Estimated by a model fitted to DFT

monoclinic HfO2 (P21/c), Ta on Hf's site next to Ti on Hf's site; surrogate HSE06 hybrid DFT (remark: shallow levels aren't counted); transition level above valence band (-1/-2) 5.28 eV
rutile SnO2 (P42/mnm, no. 136), S–Mg complex (S(O)–Mg(Sn)); surrogate HSE06 hybrid DFT (remark: shallow levels aren't counted); transition level above valence band (+4/+2) 1.28 eV
4H-SiC, H–Co complex (H(i)–Co(i)); surrogate HSE06 hybrid DFT (remark: shallow levels aren't counted); transition level above valence band (+2/+1) 1.11 eV
GaAs, Mg–Li complex (Mg(Ga)–Li(Ga)); ML-predicted HSE06 hybrid DFT (remark: shallow levels aren't counted); transition level above valence band (0/-1) 0.1 eV
Si, In–H complex (In(Si)–H(Si)); estimated HSE06 hybrid DFT (remark: shallow levels aren't counted); transition level above valence band (0/-1) 0.13 eV
m-ZrO2, Na–Mg complex (Na(Zr)–Mg(Zr)); surrogate HSE06 hybrid DFT (remark: shallow levels aren't counted); transition level above valence band (-3/-5) 2.35 eV
2H-WS2 (P63/mmc, no. 194), Re–Ca complex (Re(W)–Ca(W)); estimated HSE06 hybrid DFT (remark: shallow levels aren't counted); transition level above valence band (0/-1) 0.21 eV
zinc-blende SiGe (F-43m), Se on Si's site next to interstitial H, an ordered alloy; estimated HSE06 hybrid DFT (remark: shallow levels aren't counted); transition level above valence band (0/-1) 1.05 eV
sapphire (Al2O3), Ti–Re complex (Ti(Al)–Re(Al)); surrogate HSE06 hybrid DFT (remark: shallow levels aren't counted); transition level above valence band (-1/-2) 6.98 eV
hexagonal La2O3, Cu–Si complex (Cu(i)–Si(La)); ML-HSE06 hybrid DFT (remark: shallow levels aren't counted); transition level above valence band (+4/+3) 0.54 eV
low quartz (SiO2), C–C complex (C(i)–C(i)); surrogate HSE06 hybrid DFT (remark: shallow levels aren't counted); transition level above valence band (0/-1) 5.76 eV
α-BeO, N–La complex (N(O)–La(Be)); ML-estimated HSE06 hybrid DFT (remark: shallow levels aren't counted); transition level above valence band (+2/+1) 1.27 eV
HfZrO4 (Pc), Ga on Hf's site next to La on Hf's site, an ordered alloy; ML-HSE06 hybrid DFT (remark: shallow levels aren't counted); transition level above valence band (-2/-4) 5.46 eV
c-In2O3, O–Mg complex (O(i)–Mg(In)); surrogate HSE06 hybrid DFT (remark: shallow levels aren't counted); transition level above valence band (+2/+1) 0.23 eV
molybdenite (MoS2) (P63/mmc, no. 194), vacancy–Nb complex (V(Mo)–Nb(Mo)); ML-HSE06 hybrid DFT (remark: shallow levels aren't counted); transition level above valence band (0/-1) 0.13 eV